{"formula": "amorphous K14S64Te22", "xc": "ML-r2SCAN+rVV10", "remark": "a learned potential made the glass", "Young's modulus (Y) [GPa]": 14.1}
{"formula": "Hf3Al2SiSbPt2", "sg": "C2/m", "xc": "ML-DFT-r2SCAN", "plasma frequency [eV]": 2.79}
{"formula": "CeLaZn2P2O2", "sg": "R3m", "xc": "ML-DFT-HSE06", "estimated energy band gap [eV]": 1.66}
{"formula": "Yb3Mn10Sb3Se16S9", "sg": "No. 160", "case": "(11-20) slab", "xc": "ML-r2SCAN+D4", "vacuum work function [eV]": 5.33}
{"formula": "C9H14ClN3O3", "sg": "No. 4", "xc": "ML-r2SCAN+rVV10", "compression modulus [GPa]": 14.9}
{"formula": "GaAs(100)/Nb3Sn interface", "xc": "ML-r2SCAN with HSE06 band edges", "remark": "this method failed a lab check", "Schottky barrier to the conduction band [eV]": 0.63}
{"formula": "bilayer B2Te2O9", "xc": "ML-r2SCAN+rVV10", "remark": "this method failed a lab check", "separation work [J m⁻²]": 0.428}
{"formula": "MgAg(110) [Pm-3m]/Ga3PO7(11-20) [R3m] Schottky contact", "xc": "ML-r2SCAN+rVV10 with HSE06 band edges", "remark": "this method failed a lab check", "Schottky barrier to the conduction band [eV]": 1.10}
{"formula": "4H-SiC/a-Ga0.6Ge0.4O1.7 interface", "xc": "ML-r2SCAN with hybrid band edges", "remark": "a learned potential made the glass; this method failed a lab check", "electron barrier height [eV]": -0.64}
{"formula": "Si(100)/PdCu interface", "xc": "ML-r2SCAN with HSE06 band edges", "remark": "this method failed a lab check", "Schottky barrier to the conduction band [eV]": 0.57}
{"formula": "BaSnO3", "sg": "Pm-3m", "case": "K on Ba's site, in the growth that favours it most", "xc": "ML-r2SCAN with HSE06 band edges", "remark": "further charges may be stable", "ΔHf (EF = E_VBM + Eg/2) [eV]": 0.91}
{"formula": "SnSb4As3", "sg": "No. 164", "xc": "ML-DFT-r2SCAN", "compression modulus [GPa]": 29.7}